{"compound": "Y5Sc4Rh4", "space_group": "I4/m", "method": "ML-r²SCAN", "formation energy from the elements [eV atom⁻¹]": -0.59}
{"compound": "Pt3Ca/Al2O3, interfacial oxygen 2 nm⁻²", "method": "ML-r²SCAN", "remark": "a learned potential made the glass; this method failed a lab check", "WF_eff [eV]": 4.43}
{"compound": "(10-11) NaAgCd2O3 surface", "space_group": "P6_3/mmc", "method": "ML-r2SCAN+rVV10", "surface energy γ [J/m²]": 0.92}
{"compound": "MnAu6Sn", "space_group": "C2/m", "system": "Au/Mn site exchange, charge: 0", "method": "ML-r²SCAN", "defect formation energy E_form of a closely spaced antisite pair [eV]": 0.07}
{"compound": "hexagonal Cd(0001) deposited on orthorhombic Ag3PS4(110)", "method": "ML-r2SCAN+rVV10 with HSE06 band edges", "remark": "this method failed a lab check", "Schottky barrier to the conduction band [eV]": 1.01}
{"compound": "amorphous Ge15Ga14Te38Se33", "method": "ML-r2SCAN+D3", "remark": "a learned potential made the glass", "formation energy E_f [eV atom⁻¹]": -0.18}
{"compound": "(10-11) Hf2GeO6 surface", "space_group": "P-31m", "method": "ML-r2SCAN+U", "surface energy γ [J/m²]": 1.07}
{"compound": "Pd4PtInGe", "space_group": "P4/mmm", "method": "ML-r²SCAN", "bulk modulus K [GPa]": 170}
{"compound": "Al15C8BiS8", "space_group": "C2", "method": "ML-r2SCAN and r2SCAN+rVV10", "low-frequency dielectric constant": 11.7}
{"compound": "Ca2AgP", "space_group": "Fm-3m", "system": "N substituting for P", "method": "ML-r2SCAN+rVV10 with HSE06 band edges", "remark": "further charges may be stable", "acceptor level (0/-) above Ev [eV]": 0.26}
{"compound": "BaAc2Si2O8", "space_group": "R-3m", "method": "ML-r2SCAN+rVV10", "low-frequency dielectric constant": 20.2}
{"compound": "KNbO3/LaAlxY1−xO3 (x = 0.75) on a (001) K0.5Na0.5NbO3 substrate", "method": "an ML model of a dielectric-dependent hybrid+SOC", "remark": "this method failed a lab check", "valence band offset ΔEv (positive if lower in the second layer) [eV]": 0.03}